A fitted model's guesses for materials that may not exist (not simulated directly)

[ML-r2SCAN] quadruple perovskite AgCu₃V₄O₁₂: energy of formation = -1.83 eV per atom
[ML-r2SCAN] Sr₆Y₅Fe₃Pb₃ (P3m1): energy of formation = -0.21 eV per atom
[ML-optB86b-vdW] ordered Mg₀.₅Zn₀.₅S (Pmc2₁): energy of formation = -1.18 eV per atom
[ML-r2SCAN] Ba11Mg8Hg14 (C2/m): energy of formation = -0.45 eV per atom
[ML-r2SCAN] CaLa₂Pd₂ (P6̄m2): energy of formation = -0.63 eV per atom
[ML-r2SCAN] MgMn2Ga (I4/mmm): energy of formation = -0.11 eV per atom
[ML-r2SCAN] Nd₃TlTeS (R3̄m): energy of formation = -1.50 eV per atom
[ML-r2SCAN] Fr3Ge10Bi3Se24 (P-1): energy of formation = -0.50 eV per atom